Predictions of a model fitted to DFT

1. Al2 Cr1 N3 in Cm, no. 8, at 300 K: ML-r2SCAN meta-GGA κph with boundary scattering for 100 nm grains 31.9 W/(m K)
2. Cu1 Tb1 Te2 in P2₁/c, no. 14, at 300 K: ML-r2SCAN meta-GGA κph with boundary scattering for 100 nm grains 1.09 W/(m K)
3. Na1 Rb1 S8 Sr2 V2 in I4̄2d, no. 122, at 300 K: ML-r2SCAN+rVV10 κph with boundary scattering for 100 nm grains 0.59 W/(m K)
4. Ca3 Cd7 In6 Sr1 Te20 in F4̄3m, no. 216, at 300 K: ML-r2SCAN+rVV10 κph with boundary scattering for 100 nm grains 0.50 W/(m K)
5. Co2 Cs1 Rb3 S4 in C2/m, no. 12, at 300 K: ML-r2SCAN+rVV10 κph with boundary scattering for 100 nm grains 0.68 W/(m K)
6. Mg3Ga6Si3B6P13 in P-1, at 300 K: ML-r2SCAN meta-GGA κph with boundary scattering for 100 nm grains 3.25 W/(m K)
7. N2 O1 Zr2 in Fddd, no. 70, at 300 K: ML-r2SCAN meta-GGA κph with boundary scattering for 100 nm grains 7.7 W/(m K)
8. Cr1 Fe1 In1 O6 in P4₂nm, no. 102, at 300 K: ML-r2SCAN+U κph with boundary scattering for 100 nm grains 3.71 W/(m K)
9. F2 O7 Sm2 Ta2 in C2/m, no. 12, at 300 K: ML-r2SCAN meta-GGA κph with boundary scattering for 100 nm grains 4.19 W/(m K)
10. GaVO₄ (gallium orthovanadate) in Cmcm, no. 63, at 300 K: ML-r2SCAN+U κph with boundary scattering for 100 nm grains 7.7 W/(m K)
11. Ga3 Na3 O12 W2 in Ia3̄d, no. 230, at 300 K: ML-r2SCAN meta-GGA κph with boundary scattering for 100 nm grains 1.78 W/(m K)
12. La2OS2 in Ibam, at 300 K: ML-r2SCAN meta-GGA κph with boundary scattering for 100 nm grains 2.28 W/(m K)
13. AcScBr6 in C2, at 300 K: ML-r2SCAN+rVV10 κph with boundary scattering for 100 nm grains 0.47 W/(m K)
14. SiOSe in P213, at 300 K: ML-r2SCAN meta-GGA κph with boundary scattering for 100 nm grains 1.46 W/(m K)
15. Ca3 O11 Se4 in P1̄, no. 2, at 300 K: ML-r2SCAN meta-GGA κph with boundary scattering for 100 nm grains 1.18 W/(m K)
16. Nb1 O1 P3 Sr3 in Pnma, no. 62, at 300 K: ML-r2SCAN+rVV10 κph with boundary scattering for 100 nm grains 2.60 W/(m K)
17. SrZnO₂ (strontium zincate) in Pnma, no. 62, at 300 K: ML-r2SCAN meta-GGA κph with boundary scattering for 100 nm grains 3.89 W/(m K)
18. Bi3 N1 O3 in Pnma, no. 62, at 300 K: ML-r2SCAN meta-GGA κph with boundary scattering for 100 nm grains 1.48 W/(m K)
19. Al4 Ba1 Li1 Ni2 O11 in R3̄m, no. 166, at 300 K: ML-r2SCAN meta-GGA κph with boundary scattering for 100 nm grains 6.9 W/(m K)
20. Hf2 O12 Po1 Sn3 in C222, no. 21, at 300 K: ML-r2SCAN meta-GGA κph with boundary scattering for 100 nm grains 4.4 W/(m K)
21. Ag1 Ga1 Mn1 Se3 in Cm, no. 8, at 300 K: ML-r2SCAN+rVV10 κph with boundary scattering for 100 nm grains 0.90 W/(m K)
22. F6 Mn1 Ra1 Zn1 in P312, no. 149, at 300 K: ML-r2SCAN+U κph with boundary scattering for 100 nm grains 1.46 W/(m K)
23. La2Sn2S5 in Cmc21, at 300 K: ML-r2SCAN meta-GGA κph with boundary scattering for 100 nm grains 0.83 W/(m K)
24. CaBO2(OH) in P21/c, at 300 K: ML-r2SCAN meta-GGA κph with boundary scattering for 100 nm grains 3.90 W/(m K)
25. ordered CoTe₀.₅Se₀.₅ in Pm, no. 6, at 300 K: ML-r2SCAN+rVV10 κph with boundary scattering for 100 nm grains 2.68 W/(m K)
26. ordered Mg₀.₇₅Hg₀.₂₅S in P4̄3m, no. 215, at 300 K: ML-r2SCAN meta-GGA κph with boundary scattering for 100 nm grains 3.60 W/(m K)
27. In3YAs4 in P-43m, at 300 K: ML-r2SCAN+rVV10 κph with boundary scattering for 100 nm grains 3.69 W/(m K)
28. Ag1 La5 Se10 Sn1 in P1̄, no. 2, at 300 K: ML-r2SCAN meta-GGA κph with boundary scattering for 100 nm grains 0.61 W/(m K)
29. Be1 Ge2 Mg1 P4 in I4̄, no. 82, at 300 K: ML-r2SCAN meta-GGA κph with boundary scattering for 100 nm grains 10.9 W/(m K)
30. Fe1 O4 Sc1 Zn1 in Imma, no. 74, at 300 K: ML-r2SCAN+U κph with boundary scattering for 100 nm grains 7.2 W/(m K)
31. F6 Ge1 Zn2 in Pnnm, no. 58, at 300 K: ML-r2SCAN meta-GGA κph with boundary scattering for 100 nm grains 1.55 W/(m K)
32. As1 O1 Sb1 Sr4 in I4mm, no. 107, at 300 K: ML-r2SCAN+rVV10 κph with boundary scattering for 100 nm grains 1.46 W/(m K)